1. a-B23.6Al7.2Mg4.8Si4.4O59.9: ML-r²SCAN+rVV10 (remark: a learned potential made the glass) density 2.2 g/cm³
2. Ag2 N4 O12 Ra1 (P-1): ML-r2SCAN hole mass 12 m_e